These calculated values have been blurred a little, so none is exact.

In this work, the E$_{bind}$ (energy released on pairing) for ($\mathrm{Va_{La}}$-$\mathrm{Va_{O}}$)$^{×}$ formed from $\mathrm{Va_{La}}$′′ + $\mathrm{Va_{O}}^{••}$ for the complex formed by a vacant lanthanum site and a vacant oxygen site ($\mathrm{Va_{La}}$–$\mathrm{Va_{O}}$) in rhombohedral LAO (R-3c, no. 167) at the approximate HSE level is 1.10 eV.
For the complex formed by an aluminum atom occupying a germanium lattice site and a silicon atom occupying a germanium lattice site ($\mathrm{Al_{Ge}}$–$\mathrm{Si_{Ge}}$) in alpha-quartz germania, we find the approximate HSE E$_{bind}$ (energy released on pairing) for neutral pair from neutral constituents to be about -0.22 eV.
The approximate HSE prediction for the energy change on moving the impurity from bulk germanium to the interface of N in place of Ge at the interface of GaAs on Ge(001) (1.55×10¹⁴ per cm²) is -0.35 eV.
Estimated (0/-) acceptor level above the valence band for F on O's site next to F on O's site in ZrSiO4 (I41/amd) (remark: F_O–F_O(0) has rearranged away from the named sites; the host may rearrange around F_O–F_O(0); the host may rearrange around F_O–F_O(-1)) (approximate HSE): 6.55 eV.
The approximate PBE0 functional places the (-/2-) double acceptor level above the valence band for a carbon atom occupying an oxygen lattice site ($\mathrm{C_{O}}$) in A-type lanthana at about 4.42 eV.
